Estimated by a model fitted to DFT

estimated HSE06 hybrid DFT gives the complex formed by a fluorine dopant on an arsenic site and manganese at an interstitial site in cubic BAs an association energy (> 0 is attractive) for neutral pair from neutral constituents of 1.78 eV.

ML-predicted HSE06 hybrid DFT predicts that the complex formed by a substitutional aluminum impurity and a substitutional palladium impurity in diamond cubic Si (#227) has an association energy (> 0 is attractive) for Fermi level in the middle of the gap of 0.7 eV.